# Predictions of a model fitted to DFT (not simulated directly)

Formula, Space group, Theory, Estimated direct gap E_g^dir [eV]
YBO3, #2, ML-r²SCAN, 5.91